formula & theory & remark & formation energy E$_{f}$ [eV/atom] \\
\hline
amorphous S60Sc25Y10Ta5 oxide & ML-r2SCAN & a learned potential made the glass & -2.71 \\
amorphous Si56Al28La11Y5 oxynitride with 6% N & ML-r2SCAN & a learned potential made the glass & -2.97 \\
amorphous Si$_{0.47}$Ta$_{0.22}$Y$_{0.2}$Al$_{0.11}$O$_{1.96}$ & ML-r2SCAN & a learned potential made the glass & -3.11 \\
amorphous silicon magnesium yttrium oxynitride (Mg/(Si+Mg+Y) = 0.18, Y/(Si+Mg+Y) = 0.15, N/(N+O) = 0.2) & ML-r2SCAN & a learned potential made the glass & -2.64 \\
amorphous silicon lanthanum oxynitride (La/(Si+La) = 0.2, N/(N+O) = 0.35) & ML-r2SCAN & a learned potential made the glass & -2.36 \\
amorphous Si$_{0.52}$Ti$_{0.31}$Mg$_{0.09}$Al$_{0.08}$O$_{1.87}$ & ML-r2SCAN & a learned potential made the glass & -2.97 \\
amorphous aluminum magnesium oxynitride (Mg/(Al+Mg) = 0.19, N/(N+O) = 0.38) & ML-r2SCAN & a learned potential made the glass & -2.29 \\
amorphous Si$_{0.46}$Mg$_{0.28}$Al$_{0.17}$Ta$_{0.09}$O$_{1.68}$ & ML-r2SCAN & a learned potential made the glass & -2.95 \\